Surrogate-model predictions

crystal; theory; remark; result
tetragonal NbRu (110) grown on hexagonal Ho (10-10); ML-r2SCAN+rVV10; -; work of interfacial separation 3.56 J/m2
orthorhombic ZrPtGe (100) grown on cubic RuS2 (100); ML-r2SCAN+rVV10; this method failed a lab check: work of separation; work of interfacial separation 3.17 J/m2
Pnnm CrB4(101) on Pm-3m LaMg(110); ML-r2SCAN+rVV10; -; work of interfacial separation 3.06 J/m2
D019 Ti3Al (10-10) grown on tetragonal Ba2ZrO4 (110); ML-r2SCAN+rVV10; this method failed a lab check: work of separation; work of interfacial separation 1.85 J/m2
cubic HfRu (100) grown on cubic Cs2PbCl6 (100); ML-r2SCAN+rVV10; this method failed a lab check: work of separation; work of interfacial separation 1.94 J/m2
cubic Mo3Ga (100) grown on cubic ScS (100); ML-r2SCAN+rVV10; -; work of interfacial separation 2.01 J/m2
film of CuZn (110) on HfSi2 (111) (C49 structure); ML-r2SCAN+rVV10; this method has passed no lab check, and failed one on pairs that react; work of separation (WoS) 2.57 J/m2
Ir(001) on SnO2-ended BaSnO3(001) (cubic perovskite structure); ML-r2SCAN+rVV10; this method failed a lab check: a work of adhesion's change between two substrates; work of separation (WoS) 2.37 J/m2
F-43m CdTe(110) on Fd-3m Ag2MoO4(110); ML-r2SCAN+rVV10; -; work of interfacial separation 0.66 J/m2
Pm-3m BaSnO3(100) on R-3m LiRhO2(10-14); ML-r2SCAN+rVV10; -; work of interfacial separation 2.78 J/m2
film of Co (0001) on Ta2O5 (111) (B-type pentoxide structure); ML-r2SCAN+rVV10; this method failed a lab check: a work of adhesion's change between two substrates; work of separation (WoS) 1.23 J/m2
cubic ZrRh3 (110) grown on cubic MgAg (110); ML-r2SCAN+rVV10; -; work of interfacial separation 3.3 J/m2
cubic ZrOS (110) grown on cubic MgAl2O4 (110); ML-r2SCAN+rVV10; -; work of interfacial separation 1.9 J/m2
hexagonal Zr3Al3C5 (0001) grown on tetragonal Ta2B (001); ML-r2SCAN+rVV10; -; work of interfacial separation 3.14 J/m2
Fm-3m Ag(111) on I41/a SrWO4(101); ML-r2SCAN+rVV10; this method failed a lab check: work of separation; work of interfacial separation 0.5 J/m2
Pm-3m ZrRh3(111) on P6/mmm YSi2(10-10); ML-r2SCAN+rVV10; -; work of interfacial separation 3.85 J/m2